Predictions of a model fitted to DFT (not calculations):

Compound & Method & Remark & DC dielectric constant \\
\hline
Se0.62Ge0.27Te0.11 glass & ML-r2SCAN & a learned potential made the glass & 9.2 \\
W0.5Ge0.32Ba0.18Ox glass & ML-r2SCAN & a learned potential made the glass & 9.2 \\
boron lead oxynitride glass (B0.73Pb0.27O0.586N0.519) & ML-r2SCAN & a learned potential made the glass & 10.5 \\
amorphous Ge35Sb12As26Se27 & ML-r2SCAN & a learned potential made the glass & 21.8 \\